Compound & Space group & Case & Method & Remark & Result \\
\hline
SnF4 & I4/mmm & interstitial Li, in the growth that favours it most & ML-r2SCAN+rVV10 with HSE06 band edges & further charges may be stable & energy of defect formation with the Fermi level at the gap centre -1.03 eV \\
Al with Rh in solid solution (650 K) & - & - & ML-r²SCAN & - & Gibbs free energy of grain boundary segregation -0.51 eV \\